Surrogate-model predictions

When hexagonal rhenium (0001) on hexagonal dihafnium sulfide (0001) is calculated with ML-r2SCAN+rVV10, the separation work is 4.91 J/m2.
When lithium (110) bonded to diniobium carbide (01−12) (anti-CdI2 structure) is calculated with ML-r2SCAN+rVV10 (remark: this method has passed no lab check, and failed one on pairs that react), the ideal work of separation (W_sep) is 1.96 J/m2.
We ran ML-r2SCAN+rVV10 on cubic MgPd (100) on trigonal SrGeTeO6 (11-20) (remark: this method failed a lab check: work of separation) and found that its separation work is 2.61 J/m2.
We ran ML-r2SCAN+rVV10 on trigonal calcium metaantimonate (10-11) on rhombohedral indium monoselenide (0001) and found that its separation work is 0.32 J/m2.